ML-r2SCAN meta-GGA predicts that MnVGaO6 [P-1] has a distance to the next valence band of 0.113 eV.

ML-r2SCAN meta-GGA gives C7H5BrCl2O2 [P-1] a distance to the next valence band of 0.027 eV.

ML-r2SCAN meta-GGA predicts that LiAlSb2O7 [C2] has a distance to the next valence band of 0.150 eV.

ML-r2SCAN meta-GGA gives BaCa3Te2Ti2S12 [R3m] a distance to the next valence band of 0.214 eV.

ML-r2SCAN+rVV10 gives Hf7TiSn14Pt2O48 [Cmmm] a distance to the next valence band of 0.154 eV.

ML-r2SCAN meta-GGA gives RbK2Be2H7 [Pnma] a distance to the next valence band of 0.002 eV.

ML-r2SCAN+rVV10 predicts that C14H14B2Lu2O12Mn [P-1] has a distance to the next valence band of 0.069 eV.

ML-r2SCAN+rVV10 gives RbCd2Cl5 [Cmcm] a distance to the next valence band of 0.004 eV.

ML-r2SCAN+rVV10 predicts that Si10H9I3N2 [P-1] has a distance to the next valence band of 0.065 eV.

ML-r2SCAN+rVV10 gives matlockite-type strontium fluoride iodide a distance to the next valence band of 0.002 eV.

ML-r2SCAN+rVV10 predicts that LaAgPbS3 [P21/m] has a distance to the next valence band of 0.102 eV.

ML-r2SCAN+rVV10 predicts that Rb3Ba2US6 [C2/m] has a distance to the next valence band of 0.334 eV.